Surrogate-model predictions

With ML-HSE, we obtain for Be in an interstitial position next to Y incorporated on the Hf sublattice in ferroelectric orthorhombic hafnium oxide an association energy (> 0 is attractive) for Fermi level at the host's own trapped hole's level of 0.08 eV.
Calculations on Pt on Si's site next to interstitial O in 4H-SiC (P63mc) with ML-predicted HSE yield an association energy (> 0 is attractive) for (Pt_{Si}–O_{i})^{-3} formed from Pt_{Si}^{-1} + O_{i}^{-2} of 0.38 eV.
Calculations on C in an interstitial position next to Si incorporated on the Ga sublattice in gallium nitride with estimated HSE (remark: shallow levels aren't counted) yield a (+2/+1) charge transition level above the VBM of 1.18 eV.
Calculations on Mn in an interstitial position next to Li in an interstitial position in monoclinic zirconia (P21/c) with estimated HSE (remark: shallow levels aren't counted) yield a (+2/+1) charge transition level above the VBM of 3.32 eV.